Approximate values: calculated results with some random noise added.

For gold hopping between interstitial positions in AlN (#186, wurtzite, singly negative), approximate DFT-r2SCAN gives the upper-bound estimate of the three-dimensional migration energy barrier as 1.8 eV.
As for a vacancy of O next to a vacancy of O in alpha-quartz GeO2 (P3121) (remark: v_O–v_O(+2) may not be converged), the metastable transition level ε(+2/+1) measured from the VBM with approximate DFT-HSE06 comes out at about 3.48 eV.
For a-Ti₀.₃₃Si₀.₆₇/Si (contact sample 3, dopant: P_Si, plane 2, site 1, NN: 4 Si), the dopant segregation energy referenced to the bulk at the approximate HSE06 (VASP, unrelaxed, k points: 2) level of theory is -0.57 eV.
In the approximate PBE0 description of the phosphorus-hydrogen pair (P_Si–Hᵢ) in beta-N₄Si₃ (remark: some electrons of P_Si–H_i(-4) may be the host's own; P_Si–H_i(-4) may not be converged), the transition level ε(-2/-4) measured from the VBM is 5.63 eV.
